{"formula": "Rb2O3", "sg": "Fmmm", "xc": "ML-r2SCAN+rVV10 shifted to the HSE06 gap", "predicted blueshift of the absorption onset from the bandgap [eV]": 0.15}
{"formula": "MgCaNi", "sg": "C2/m", "xc": "ML-r2SCAN+rVV10", "single-crystal elastic constant C33 [GPa]": 60}
{"formula": "AgAs2Pd3Rh3", "sg": "Pnma", "xc": "ML-r2SCAN meta-GGA", "total magnetic moment per atom [μB per atom]": 0.00}
{"formula": "Sr3In7Bi6TeAs", "sg": "P2", "case": "at T = 300 K", "xc": "ML-r2SCAN+rVV10", "median lifetime of the phonons responsible for heat conduction [ps]": 14}
{"formula": "KAgVTe3", "sg": "P2_1/m", "xc": "ML-r2SCAN+rVV10", "V/N [Å³/atom]": 29}
{"formula": "YPtGa2", "sg": "Cmcm", "xc": "ML-r2SCAN meta-GGA", "single-crystal elastic constant C66 [GPa]": 45}
{"formula": "NaGaSiSe3S2", "sg": "P-4", "case": "at 300 K", "xc": "ML-r2SCAN meta-GGA", "phonon frequency below which 50% of the heat is carried [cm⁻¹]": 28}
{"formula": "Zr3Rh4P4", "sg": "Immm", "xc": "ML-r2SCAN meta-GGA", "absorptive part of the interband relative permittivity at 3 eV": 17}
{"formula": "R32 Ni3S2(10-11) on P63/mmc Er(10-11)", "xc": "ML-r2SCAN+rVV10", "shortest distance across the interface [Å]": 2.5}
{"formula": "BaMg3Ag2", "sg": "C2/m", "xc": "ML-r2SCAN meta-GGA", "volume-normalised absorption cross-section of a small spherical particle in water over 700–1350 nm [μm²/μm³]": 3.5}
{"formula": "MnIn4", "sg": "Im-3m", "xc": "ML-r2SCAN+rVV10", "largest atomic magnetic moment [μB]": 3.3}
{"formula": "LaPt6Pd4", "sg": "P-6m2", "xc": "ML-r2SCAN meta-GGA", "absorptive part of the interband relative permittivity at 0.75 eV": 75}